{"formula": "C11H9N3O", "sg": "P-1", "case": "O vacancy migration, ion charge: -2, path: the easiest", "xc": "ML-r2SCAN on a learned potential's paths", "activation energy for migration [eV]": 1.24}